Q: What does ML-r²SCAN give for TiPt15Sb4 (P21/m)?
A: The CIE L* is 81.3.

Task: estimate the ML-r²SCAN result for BrO$_{12}$P$_{3}$Zn$_{5}$ (No. 176).
Answer: birefringence Δn 0.020

Task: estimate the ML-r²SCAN+rVV10 shifted to the HSE06 gap result for AsH$_{44}$C$_{20}$N$_{3}$O$_{8}$ (No. 2).
Answer: refractive index at 589 nm for light polarized along c 1.61

Task: estimate the ML-r²SCAN result for HoO$_{2}$TeTm (No. 87).
Answer: hole polaron stabilization energy 72 meV

Task: estimate the ML-r²SCAN result for La$_{2}$O$_{5}$Zn$_{2}$ (No. 160).
Answer: effective g$_{33}$ along the optimum direction 20 mV m/N

Task: estimate the ML-r²SCAN+rVV10 result for a film of Cu$_{2}$SnTe$_{3}$(010) [Imm2] on TbTe(100) [Fm$\bar{3}$m].
Answer: contact potential V$_{c}$ 1.36 eV

Q: What does ML-r²SCAN+rVV10 give for Cd(0001) on top of rutile-structured GeO$_{2}$(110) (remark: this method failed a lab check)?
A: The wetting angle θ is 25 degrees.

Task: estimate the ML-r²SCAN result for C$_{2}$CaCr (No. 38).
Answer: lowest energy among non-FM spin configurations, referenced to FM -22 meV per magnetic atom

Q: What does ML-r²SCAN give for AlCo$_{2}$Ti (No. 166)?
A: The F$_{vib}$(600 K) is -84 meV per atom.

Q: What does ML-r²SCAN+rVV10 shifted to the HSE06 gap give for Cd$_{2}$Mg$_{2}$SeTe$_{3}$ (No. 4)?
A: The optical anisotropy Δn (589 nm) is 0.0224.

Q: What does ML-r²SCAN give for PtRhSr$_{2}$Ti (No. 123)?
A: The resistivity–mean free path product (ρλ) is 22.2 ×10⁻¹⁶ Ω m².

Q: What does ML-r²SCAN give for C$_{4}$Sc$_{3}$Zn (No. 71)?
A: The interband contribution to ε$_{2}$ at 0.75 eV is 26.4.

Q: What does ML-DD-r²SCANH with spin-orbit coupling give for AgAsO$_{7}$SSr$_{2}$ (No. 1)?
A: The difference between the lowest direct and fundamental band gaps (E$_{dir}$ − E$_{g}$) in DD-r2SCANH is 0.286 eV.

Task: estimate the ML-r²SCAN result for W3Ru5B2 (P4/mbm).
Answer: plasmonic quality factor −ε$_{1}$/ε$_{2}$ at 633 nm 0.00

Task: estimate the ML-r²SCAN result for CaLa$_{2}$Pt (No. 160).
Answer: reflectance at 450 nm 39.5 %

Task: estimate the ML-HSE06 result for Bi$_{2}$Ga$_{2}$O$_{9}$Y$_{2}$ (No. 55).
Answer: estimated lowest direct bandgap 3.99 eV